Surrogate-model predictions

Within ML-r2SCAN+rVV10, CoSb<sub>3</sub>(110) deposited on K<sub>2</sub>O(110) is found to have a work of separation of 1.45 J/m². Sc<sub>2</sub>Te<sub>3</sub>(001) deposited on NaTmS<sub>2</sub>(10-14) was studied in ML-r2SCAN+rVV10, where its work of separation equals 0.54 J/m². BaTe<sub>3</sub>(001) deposited on RbF(100) was studied in ML-r2SCAN+rVV10, where its work of separation equals 0.16 J/m². CoAl(110) deposited on Au(110) was studied in ML-r2SCAN+rVV10, where its work of separation equals 3.14 J/m². P6/mmm ZrB2(0001) on P63/mmc GaSe(0001) was studied in ML-r2SCAN+rVV10 (remark: this method failed a lab check: work of separation), where its work of separation equals 1.69 J/m². Pd<sub>3</sub>Te<sub>2</sub>(110) deposited on Pr<sub>2</sub>O<sub>2</sub>S(0001) was studied in ML-r2SCAN+rVV10 (remark: this method failed a lab check: work of separation), where its work of separation equals 0.79 J/m². Sr<sub>3</sub>Ti<sub>2</sub>O<sub>7</sub>(001) deposited on Cu<sub>2</sub>HgSiTe<sub>4</sub>(001) was studied in ML-r2SCAN+rVV10, where its work of separation equals 0.66 J/m². Within ML-r2SCAN+rVV10, GaAs(111)A deposited on Na<sub>2</sub>Se(111) is found to have a work of separation of 0.51 J/m². Within ML-r2SCAN+rVV10, YNiSb(100) deposited on Sr<sub>2</sub>TiO<sub>4</sub>(001) is found to have a work of separation of 1.02 J/m². Fe(100) deposited on cubic CdS(100) was studied in ML-r2SCAN+rVV10 (remark: this method failed a lab check: work of separation), where its work of separation equals 1.94 J/m². Fm-3m Co(110) on R-3m RbNdSe2(10-11) was studied in ML-r2SCAN+rVV10 (remark: this method failed a lab check: work of separation), where its work of separation equals 1.14 J/m². Within ML-r2SCAN+rVV10, Ni<sub>2</sub>In<sub>3</sub>(10-10) deposited on Fe<sub>3</sub>C(010) is found to have a work of separation of 3.91 J/m². Within ML-r2SCAN+rVV10, Cmcm YGe(001) on Pnnm FeP2(010) (remark: this method failed a lab check: work of separation) is found to have a work of separation of 1.81 J/m². HfB<sub>2</sub>(0001) deposited on PrPt<sub>2</sub>(110) was studied in ML-r2SCAN+rVV10, where its work of separation equals 4.66 J/m². Within ML-r2SCAN+rVV10, Sb(0001) on LaAlO3(11−20) (rhombohedral perovskite structure) (remark: this method failed a lab check: a work of adhesion's change between two substrates) is found to have a work of separation of 0.38 J/m². TaNi<sub>3</sub>(001) deposited on As<sub>2</sub>Te<sub>3</sub>(100) was studied in ML-r2SCAN+rVV10 (remark: this method failed a lab check: work of separation), where its work of separation equals 1.98 J/m². Fm-3m CaF2(110) on P63/mmc LiO(11-20) was studied in ML-r2SCAN+rVV10, where its work of separation equals 1.1 J/m². Within ML-r2SCAN+rVV10, Fe<sub>2</sub>B(211) deposited on TaON(11-1) (remark: this method failed a lab check: work of separation) is found to have a work of separation of 1.96 J/m². Within ML-r2SCAN+rVV10, Hf(10-10) deposited on Cu<sub>2</sub>HgSiS<sub>4</sub>(010) (remark: this method failed a lab check: work of separation) is found to have a work of separation of 2.71 J/m². Within ML-r2SCAN+rVV10, Ti<sub>3</sub>SiC<sub>2</sub>(10-12) deposited on Cu<sub>2</sub>CdSiTe<sub>4</sub>(001) (remark: this method failed a lab check: work of separation) is found to have a work of separation of 1.3 J/m². Within ML-r2SCAN+rVV10, FeSn(20-21) deposited on Pt<sub>3</sub>Si(110) is found to have a work of separation of 2.77 J/m². Within ML-r2SCAN+rVV10, TaB<sub>2</sub>(0001) deposited on ThTe(110) is found to have a work of separation of 3.01 J/m². TiAl(101) deposited on Be(10-10) was studied in ML-r2SCAN+rVV10, where its work of separation equals 3.39 J/m². I4/mcm Ta2Ni(211) on Fm-3m Al(111) was studied in ML-r2SCAN+rVV10, where its work of separation equals 4.15 J/m². P63/mmc Zr(10-11) on Fdd2 Ba3P4(110) was studied in ML-r2SCAN+rVV10 (remark: this method failed a lab check: work of separation), where its work of separation equals 2.06 J/m². Within ML-r2SCAN+rVV10, the Sr(111)/ZnO(11−20) interface (remark: this method failed a lab check: a work of adhesion's change between two substrates) is found to have a work of separation of 1.58 J/m². MoGe<sub>2</sub>(001) deposited on FeCo(110) was studied in ML-r2SCAN+rVV10, where its work of separation equals 3.61 J/m². Within ML-r2SCAN+rVV10, YAg(110) deposited on Nb<sub>5</sub>Si<sub>3</sub>(110) is found to have a work of separation of 2.92 J/m². Pd<sub>2</sub>Si(0001) deposited on CsICl<sub>2</sub>(01-12) was studied in ML-r2SCAN+rVV10 (remark: this method failed a lab check: work of separation), where its work of separation equals 0.54 J/m². Pnma LaAsTe(100) on P63mc BeO(10-10) was studied in ML-r2SCAN+rVV10, where its work of separation equals 0.8 J/m². Within ML-r2SCAN+rVV10, HfSi<sub>2</sub>(001) deposited on Na(110) is found to have a work of separation of 1 J/m². Nb<sub>2</sub>C(100) deposited on MgAu(110) was studied in ML-r2SCAN+rVV10, where its work of separation equals 2.45 J/m².